Predictions of a model fitted to DFT for real and hypothetical materials (not calculations).

With ML-r²SCAN+rVV10 with HSE06 band edges, we obtain for a film of CuRhO₂(101̄1) on ilmenite-type calcium stannate (0001) a valence band offset (CuRhO₂ relative to CaSnO₃) of 1.90 eV.